compound; theory; interfacial energy [J/m^2]
film of TiSi2 on InAlP2 (110); ML-r2SCAN; 1.1
film of HfB2 on InAlAs2 (110); ML-r2SCAN; 1.9
LaB6 on BAs(001); ML-r2SCAN; 1.4
film of TiNi on Si (111); ML-r2SCAN; -0.4
film of PtSi on diamond (110); ML-r2SCAN; 3.9
film of TiPt8 on InAlAs2 (110); ML-r2SCAN; 0.0
Pt3Te4 on β-Ga2O3(100); ML-r2SCAN; 1.2
film of NbNi3 on α-Ga2O3 (0001); ML-r2SCAN; 0.8
film of PtGe2 on Si (111), with interfacial Ba; ML-r2SCAN; 0.2
film of NiAs on GaSb (100); ML-r2SCAN; 0.7
film of Hf5Ga3 on ZnO (000-1); ML-r2SCAN; -4.2
film of HfGe on SiGe (100); ML-r2SCAN; 1.3
film of NbB2 on AlN (000-1); ML-r2SCAN; 1.8
CaAu5 on InGaP2(110); ML-r2SCAN; 0.2
ErBi on CdTe(001); ML-r2SCAN; -0.3
film of PtPb4 on Ge (111); ML-r2SCAN; 0.5
LaNi3 on Si(001), with segregated Ag; ML-r2SCAN; -0.6
film of MgEr on Ga2AsSb (001); ML-r2SCAN; -1.7
NbH2 on BP(110); ML-r2SCAN; 1.3
Hf4CuSi4 on InAlP2(001); ML-r2SCAN; 0.3
film of PdSn on ZnO (000-1); ML-r2SCAN; 1.3
film of ErGa3 on Si (111), with interfacial Sb; ML-r2SCAN; 0.6
Yb on O-terminated diamond(110); ML-r2SCAN; -3.6
Ti3Au on Si(110), with segregated S; ML-r2SCAN; -0.3
YH2 on Si(001), with segregated Mo; ML-r2SCAN; 0.4
film of Nb3Rh on CdS (10-10); ML-r2SCAN; 0.3
Mg2La on Si(111), with segregated Cl; ML-r2SCAN; -0.9
film of AuGa2 on Si (110); ML-r2SCAN; 0.8
film of NbRh on InP (100); ML-r2SCAN; 0.0
film of VP4 on InAlAs2 (001); ML-r2SCAN; 1.1
film of ZrSi2 on ZnSe (110); ML-r2SCAN; 0.2
film of ZrRu on AlGaAs2 (001); ML-r2SCAN; 0.8